ML-r²SCAN+rVV10 shifted to the HSE06 gap predicts that C9H20Cl2N2O5Pd in P-1, No. 2 has a V-number of 43.3. ML-r²SCAN shifted to the HSE06 gap predicts that Ga2AsPO8 in Cmcm, No. 63 has a V-number of 51.7. ML-r²SCAN+U+rVV10 shifted to the HSE06 gap gives KLi3Co2Br8 in P21/m, No. 11 a V-number of 29.9. ML-r²SCAN shifted to the HSE06 gap gives K2NpO2(SO4)2 in P21/c, No. 14 a V-number of 41.9. ML-r²SCAN shifted to the HSE06 gap gives Sr3H5Cl in Cmcm a V-number of 19.6. ML-r²SCAN+rVV10 shifted to the HSE06 gap predicts that NaNpAg2PtBr7 in R3, No. 146 has a V-number of 9.4. ML-r²SCAN+rVV10 shifted to the HSE06 gap predicts that C10H9IO2 in P-1, No. 2 has a V-number of 20.1. ML-r²SCAN shifted to the HSE06 gap predicts that TiFe4Ag4W3O16 in Pm, No. 6 has a V-number of 10.7. ML-r²SCAN shifted to the HSE06 gap predicts that BeWO4 in P2/c has a V-number of 26.6. ML-r²SCAN+rVV10 shifted to the HSE06 gap gives SrCdS2 in R-3m, No. 166 a V-number of 14.9. ML-r²SCAN+U shifted to the HSE06 gap gives Pu2Fe3P6O23 in C2/c, No. 15 a V-number of 18.0. ML-r²SCAN+U shifted to the HSE06 gap gives Na6MnMo2Br6Cl12 in Fm-3m, No. 225 a V-number of 16.0.